Machine-learning estimates for real and hypothetical materials (not first-principles results)

With ML-r2SCAN+rVV10, we obtain for Sr2MgS3 [Pbcn] an effective mass of electrons of 0.5 mₑ.
Calculations on F4Ga3O2 [No. 36] with ML-r2SCAN+U yield an effective mass of electrons of 0.6 mₑ.
Calculations on Ni3O5 [No. 65] with ML-r2SCAN+U yield an effective mass of electrons of 1.3 mₑ.
Calculations on Ac2BiH3 [C2/m] with ML-r2SCAN yield an effective mass of electrons of 0.5 mₑ.
Calculations on CaNiS2 [No. 156] with ML-r2SCAN yield an effective mass of electrons of 0.9 mₑ.
Calculations on Br6SbTl3 [No. 84] with ML-r2SCAN+rVV10 yield an effective mass of electrons of 0.5 mₑ.
With ML-HSE06 with spin-orbit coupling where it matters, over all directions, we obtain for Sr2LaInCo3Sb2O15 [P-1] an effective mass of electrons of 4 mₑ.
Calculations on FeSi8H12C4O6 [No. 5] with ML-r2SCAN+rVV10 yield an effective mass of electrons of 11 mₑ.
Calculations on CsCuF3 [No. 14] with ML-r2SCAN yield an effective mass of electrons of 11 mₑ.
Calculations on Li3S6Se3Si3Y2 [No. 2] with ML-r2SCAN+rVV10 yield an effective mass of electrons of 0.9 mₑ.
With ML-r2SCAN+rVV10, we obtain for Cs2PuO2F4 [C2/m] an effective mass of electrons of 30 mₑ.
With ML-r2SCAN+rVV10, we obtain for AcI4Na [No. 12] an effective mass of electrons of 0.8 mₑ.
Calculations on Ca6FNSi2 [No. 225] with ML-r2SCAN+rVV10 yield an effective mass of electrons of 0.14 mₑ.
Calculations on FO3SrV [No. 156] with ML-r2SCAN yield an effective mass of electrons of 3 mₑ.
With ML-r2SCAN+rVV10, we obtain for CsTl2NbS4 [I-42m] an effective mass of electrons of 1.5 mₑ.
Calculations on Cl2H13N3OSi9 [No. 2] with ML-r2SCAN+rVV10 yield an effective mass of electrons of 3 mₑ.